Neural-network predictions for known or invented materials:

Compound  Space group  Case  Theory  Remark  Result
LaGa2 on H-terminated diamond(111)  -  -  ML-r2SCAN with HSE06 band edges  this method failed a lab check  barrier height ΦBn 3.6 eV
Fddd TiGe2(111) on R-3m B6O(10-11)  -  -  ML-r2SCAN+rVV10 with HSE06 band edges  this method failed a lab check  barrier height ΦBn 1.3 eV
MgSiO4  P-1  -  ML-HSE06  -  estimated band gap Eg 6.1 eV
Ag(111) on C-ended MoC(0001) (tungsten carbide structure)  -  -  ML-r2SCAN+rVV10  this method failed a lab check  work of separation 2.7 J m⁻²
La12Ni5Zn  Immm  -  ML-r²SCAN  -  free-carrier plasma frequency 1.9 eV
In4CuRh3  I4/mmm  In/Rh site exchange, charge: 0  ML-r²SCAN  -  E_f (close antisite pair) 1.5 eV
W0.47Ni0.45B0.08 metallic glass  -  -  ML-r²SCAN  a learned potential made the glass  density (d) 14.9 g/cm^3
Pr2Te2S  R-3m  interstitial tellurium  ML-HSE06  further charges may be stable; 4f levels left out  trap level Et − Ev (+/0) 0.4 eV
CuZn (110) deposited on thortveitite-structured Y2Si2O7 (110)  -  -  ML-r2SCAN+rVV10 with HSE06 band edges  -  barrier height ΦBn 2.5 eV
amorphous silicon boron magnesium oxynitride (Si0.73B0.16Mg0.11O0.125N1.123)  -  -  ML-r2SCAN+rVV10  a learned potential made the glass  formation energy per atom -1.2 eV atom⁻¹
Ca3BN3 (110) [P4/mmm]/Ba3MgNb2O9 (10-12) [P-3m1] heterojunction  -  -  ML-r2SCAN+rVV10 with HSE06 band edges  -  valence band offset ΔEv (positive if lower in Ba3MgNb2O9) 3.2 eV
(103) PtZr2 surface  I4/mmm  -  ML-r²SCAN  -  γ_surf 1.7 J m⁻²
Zn0.5625Cd0.4375Se/AlAs0.5Sb0.5 on Zn0.5Cd0.5Se(001)  -  -  ML-HSE06 + spin-orbit coupling  this method failed a lab check  valence band offset ΔEv (positive if lower in AlAs0.5Sb0.5) -1.0 eV
AgLaPI  P4/nmm  -  ML-r²SCAN  -  ΔEf -1.2 eV atom⁻¹
RuLiNaCl6  R-3  -  ML-r2SCAN+rVV10  -  electron effective mass 14 m_0
Y2Sc4Se6S3  P2/c  -  ML-r²SCAN  -  estimated band gap Eg 1.3 eV
NiNd4LiO8  P-42m  -  ML-HSE06  -  optical dielectric constant 4.5
junction between AlAs1−xSbx (x = 0.125) and GaAs1−xPx (x = 0.1875) on GaAs(001)  -  -  ML-HSE06 + spin-orbit coupling  this method failed a lab check  valence band offset ΔEv (positive if lower in GaAs0.8125P0.1875) -0.2 eV
Sr4CN4  P-1  neutral nitrogen vacancy, N-rich chemical potentials  ML-r²SCAN  -  defect formation enthalpy ΔHf 1.9 eV
(110) Cu2SrO2 surface  I41/amd  -  ML-r2SCAN+rVV10  -  valence band maximum below the vacuum level 4.0 eV
MnVSrAs2  I-4m2  -  ML-r²SCAN  -  ΔEf -0.8 eV atom⁻¹
AgBa2Sb  Fm-3m  tungsten at the antimony position  ML-DD-RSH-CAM  further charges may be stable  trap level Et − Ev (+/0) 0.2 eV
KNbO3/KNb0.25Sb0.75O3 on SrTiO3(001)  -  -  an ML model of a dielectric-dependent hybrid + spin-orbit coupling  this method failed a lab check  conduction band offset ΔEc (positive if lower in KNbO3) 0.2 eV
Cu3O4  C2/c  (20-1) surface, from the bulk band edges  ML-HSE06  -  valence band maximum below the vacuum level 7.4 eV
ReMoNiO6  R-3c  -  ML-r²SCAN  -  ΔEf -1.7 eV atom⁻¹
ZnMg13Y  I41/amd  -  ML-r²SCAN  -  estimated band gap Eg 0.0 eV
a-Al0.63Si0.29Ca0.08O1.6  -  -  ML-r2SCAN+rVV10  a learned potential made the glass  density (d) 2.8 g/cm^3
KCSNO2F5  C2/m  -  ML-r2SCAN+rVV10  -  effective mass of holes 18 m_0
Ce2Al3Ge5  Ibam  -  ML-r²SCAN  -  bulk modulus B 74 GPa
AlSc4Zr3N6  P21212  -  ML-r²SCAN  -  estimated band gap Eg 0.0 eV
VCa2Se6  C2/m  -  ML-r2SCAN+rVV10  -  estimated band gap Eg 0.0 eV
a-Te0.7S0.25Sb0.05  -  -  ML-r2SCAN with HSE06's shift  a learned potential made the glass; this method failed a lab check  estimated E_Tauc 0.6 eV